Estimated by a model fitted to DFT

## Im-3m Fe(100) on P42/mnm MoO2(100)
ML-estimated r²SCAN+rVV10 results
work per unit area to separate the interface into two free surfaces: 2.1 J/m^2

## cubic pyrochlore Ca2Nb2O7 (110) with a tetragonal CuGaS2 (110) overlayer
ML-estimated r²SCAN+rVV10 results
work per unit area to separate the interface into two free surfaces: 0.7 J/m^2

## MAX-phase Ti2GaN (0001) with an orthorhombic Pd3S (111) overlayer
ML-estimated r²SCAN+rVV10 results
work per unit area to separate the interface into two free surfaces: 4.7 J/m^2

## monoclinic ZrS3 (001) with a hexagonal Sm (0001) overlayer
ML-estimated r²SCAN+rVV10 results
remark: this method failed a lab check: work of separation
work per unit area to separate the interface into two free surfaces: 2.6 J/m^2

## cubic BeS (110) with an A15 W (100) overlayer
ML-estimated r²SCAN+rVV10 results
remark: this method failed a lab check: work of separation
work per unit area to separate the interface into two free surfaces: 2 J/m^2

## cubic Y2Ti2O7 (110) with a cubic ZrO2 (110) overlayer
ML-estimated r²SCAN+rVV10 results
work per unit area to separate the interface into two free surfaces: 1.9 J/m^2

## hexagonal Nb2AlC (0001) with a cubic Laves phase ZrW2 (111) overlayer
ML-estimated r²SCAN+rVV10 results
work per unit area to separate the interface into two free surfaces: 6.4 J/m^2

## interface between In (101) and CaCO3 (10−14)
ML-estimated r²SCAN+rVV10 results
remark: this method failed a lab check: a work of adhesion's change between two substrates
reversible work per unit area to separate the interface into two free surfaces: 0.4 J/m^2